crystal; space group; system; method; remark; result
CdGa6SiN8; F-43m; -; ML-r2SCAN; -; bulk modulus 197 GPa
B4C(010) [Cm]/LaAlO3(11-20) [R-3c] junction; -; -; ML-r2SCAN+rVV10; this method failed a lab check; work of separation 2.64 J/m²
La4Se3O (201) surface; Cmmm; -; ML-r2SCAN; -; surface energy 0.57 J/m²
Y2MgGe2C14; P6_222; -; ML-r2SCAN; -; plasma frequency 3.25 eV
RbLiTe; P4/nmm; -; ML-B3LYP; -; predicted band gap 3.72 eV
amorphous Ti2Tb2O7/monolayer MoS2 heterojunction; -; -; ML-r2SCAN with hybrid band edges; "a learned potential made the glass; this method failed a lab check; 4f levels left out"; electron barrier 2.16 eV
Ge(110)–HfN interface; -; -; ML-r2SCAN with HSE06 band edges; this method failed a lab check; electron barrier 0.67 eV
Sc2Ge; P-62c; Ge and Sc on each other's sites, charge: 0; ML-r2SCAN; -; energy to exchange two nearby atoms 4.00 eV
Ba2ZrS4(001) [I4/mmm]/La2O3(0001) [P-3m1] interface; -; -; ML-r2SCAN+rVV10 with HSE06 band edges; -; valence offset (film less substrate) 1.09 eV
YErO3; Pnma; -; ML-HSE06, on the structure from r2SCAN; -; electronic permittivity in HSE06 3.85
melt-quenched amorphous SiO2-SrO-MgO (molar ratio 69:19:12); -; -; ML-HSE06; a learned potential made the glass; predicted gap with tail states 5.47 eV
Tc3Hg10Pt3Br22; R3m; -; ML-r2SCAN+rVV10; -; mean electron mass 4.2 electron masses
Pb(111) on an α-cristobalite-type SiO2(111) substrate; -; -; ML-r2SCAN+rVV10 with HSE06 band edges; -; electron barrier 4.65 eV
Rb2Ni(SeO4)2·6H2O (011) surface; P2_1/c; from the bulk band edges; ML-HSE06; -; ionization potential 7.28 eV
Lu5Cu4Ru; P4/mmm; -; ML-r2SCAN; -; shear modulus 46.8 GPa
Sc3TiN; Cmcm; -; ML-r2SCAN; -; shear modulus 59 GPa